ML estimates (not simulated directly).

Ac_i in AcCsF4 (space group P4/mmm, No. 123) (in the growth that favours it most) was studied in ML-r²SCAN with HSE06 band edges (remark: further charges may be stable), where its E_form (E_F at midgap) equals -2.1 eV.

Within ML-HSE06, Hg6Ge4Pb2Se15 (space group P312, No. 149) is found to have a predicted E_g of 1.7 eV.

the IrTe2/Si(001) interface was studied in ML-r²SCAN, where its γ_int equals 0.5 J/m^2.

Within ML-r²SCAN, a (101) slab of Pa4CdO11 (space group C2/m, No. 12) is found to have an ionisation energy of 6.7 eV.

Bi2Sr9Te6 (space group P-1, No. 2) was studied in ML-r²SCAN+rVV10, where its predicted E_g equals 1.2 eV.

Within ML-r²SCAN, Al2BePd3 (space group Cmmm, No. 65) is found to have a shear modulus of 53 GPa.

Within ML-r²SCAN, a (110) slab of RhAlCl6 (space group Fm-3m, No. 225) is found to have an ionisation energy of 7.4 eV.

the interface of GaAs1−xSbx (x = 0.875) with InSb, coherently strained to (001)-oriented InP was studied in ML-HSE06+SOC (remark: this method failed a lab check), where its valence band offset ΔE_v (positive if lower in InSb) equals -0.4 eV.

Within ML-r²SCAN+rVV10 with HSE06 band edges, InGaSb2(100) [zincblende (110)] on a Ba2PbO4(110) substrate, lattice match 2 is found to have a valence band offset ΔE_v (positive if lower in Ba2PbO4) of 2.2 eV.

W8PbCa7O32 (space group I-4, No. 82) was studied in ML-r²SCAN, where its ΔH_f equals -2.8 eV per atom.

Within ML-r²SCAN+rVV10 with HSE06 band edges, Co(0001) bonded to BaF2(111) is found to have a Schottky barrier to the conduction band of 3.3 eV.

C16H14CoN4O2S2 (space group P-1) was studied in ML-r²SCAN+rVV10, where its bulk modulus K equals 15 GPa.